Compound & Space group & System & Theory & Result \\
\hline
KOF & I4mm & (110) slab & ML-r2SCAN+rVV10 & surface energy 0.28 J/m² \\
PtGe/AlGaN$_{2}$ (0001) Schottky junction & - & - & ML-r2SCAN & interface energy 1.38 J/m² \\